Surrogate-model predictions for known or invented materials (not simulated directly):

Formula; Space group; Case; Functional; Remark; Result
Sr2Zn3Si; Fmmm; -; ML-DFT-r2SCAN; without LO-TO splitting; highest phonon wavenumber at q = 0 (without LO–TO splitting) 265 cm-1
KTaO3/La0.5Bi0.5Sc0.5Lu0.5O3 grown on BaSnO3(001); -; -; an ML model of a dielectric-dependent hybrid + SOC; this method failed a lab check; conduction band offset (La0.5Bi0.5Sc0.5Lu0.5O3 relative to KTaO3) 1.1 eV
(10-11) Si3B2N6 surface; R-3c; -; ML-DFT-r2SCAN; -; surface energy σ 1.7 J/m2
Cu3Sc2IrO6; C2/m; (001) surface, from the bulk band edges; ML-DFT-r2SCAN; -; VBM depth below vacuum 4.5 eV
bilayer FeSeBr; -; -; ML-r2SCAN+rVV10; this method failed a lab check; energy per unit area required to separate the layers 0.25 J/m2
Fm-3m Rb2Se(111) on Pnma BaCeO3(010); -; -; ML-r2SCAN+rVV10; this method failed a lab check; work per unit area to separate the interface into two free surfaces 0.8 J/m2
Ti15W17; Fm-3m; -; ML-DFT-r2SCAN; -; Drude plasma frequency 4.0 eV
monolayer ZrNCl in contact with Cu(111); -; -; ML-r2SCAN+rVV10; -; unrelaxed W_sep 0.4 J/m2
La2Ir5B4; Fmmm; -; ML-DFT-r2SCAN; -; B_0 217 GPa
SnSe(100) (Pnma)/ScNiSb(110) stack; -; -; ML-r2SCAN+rVV10; this method failed a lab check; work per unit area to separate the interface into two free surfaces 1.1 J/m2
K2Ni3S4; P63/mmc; S vacancy, in the growth that favours it most; ML-r2SCAN+rVV10 with HSE06 band edges; further charges may be stable; E_form (E_F at midgap) 1.3 eV
RbScS2; R-3m; -; ML-r2SCAN+rVV10; -; average electron effective mass 0.7 m_e
LaGa2Se4; P4/nnc; -; ML-r2SCAN and r2SCAN+rVV10; -; static ε_r 12
a-Ni0.36H0.28N0.27Si0.09 (ρ = 1.729 g/cm³); -; -; ML-DFT-r2SCAN; a learned potential made the glass; dielectric constant κ (static) 10
LaAlO3/KTaO3 grown on CaZrO3(001); -; -; an ML model of a dielectric-dependent hybrid + SOC; this method failed a lab check; conduction band offset (KTaO3 relative to LaAlO3) -1.6 eV
a-Zn0.84Al0.16O1.08; -; -; ML-DFT-r2SCAN; a learned potential made the glass; dielectric constant κ (static) 11
(0001) HfAg5 surface; P-62m; -; ML-BEEF-vdW, on RPBE's structures; -; adsorption energy ΔE_C calculated with the BEEF-vdW functional 3.1 eV
PbPd–amorphous Al2O3 interface; -; -; ML-DFT-r2SCAN; "a learned potential made the glass; this method failed a lab check"; effective work function 4.2 eV
amorphous silicon aluminum oxynitride (Al/(Si+Al) = 0.24, N/(N+O) = 0.45); -; -; ML-r2SCAN+rVV10; a learned potential made the glass; energy of formation -2.1 eV atom⁻¹
(211) InSn5As2P surface; I-43d; -; ML-DFT-PBEsol; -; surface energy σ 0.5 J/m2
AuCu deposited on AlSb(110); -; -; ML-r2SCAN with HSE06 band edges; this method failed a lab check; barrier height Φ_Bn 1.0 eV
Ba2ZrS4(001) with a CoAl(110) overlayer, lattice match 2; -; -; ML-r2SCAN+rVV10 with HSE06 band edges; this method failed a lab check; barrier height Φ_Bn -0.8 eV
K3SbO; Cm; -; ML-r2SCAN+rVV10; -; B_0 17 GPa
MgGe2O5; P-1; dysprosium atom occupying a magnesium lattice site (DyMg); ML-DFT-HSE06; "further charges may be stable; 4f levels left out"; (+1/0) defect level above the top of the valence band 4.7 eV